Estimates for ideal, clean interfaces

Compound, Functional, Remark, Work of separation [J/m²]
tin monoxide (001) deposited on ScAuSn(110), ML-r2SCAN+rVV10, -, 0.84
Cu2CdSiS4(010) deposited on AgCu2PS4(010), ML-r2SCAN+rVV10, -, 0.76
β-Co(100) deposited on potassium magnesium hydride (110), ML-r2SCAN+rVV10, this method failed a lab check: work of separation, 1.56
lanthanum dihydride (111) deposited on monoclinic alumina(100), ML-r2SCAN+rVV10, this method failed a lab check: work of separation, 0.55
P63/mmc Zr2InN(10-10) on Pnma NiSi(001), ML-r2SCAN+rVV10, -, 2.71
Sc5Si3(0001) deposited on beryllium(0001), ML-r2SCAN+rVV10, -, 2.44
silicon(110) deposited on nickel fluoride (110), ML-r2SCAN+rVV10, -, 1.18
gold(110) deposited on strontium cyanamide (11-20), ML-r2SCAN+rVV10, this method failed a lab check: work of separation, 0.87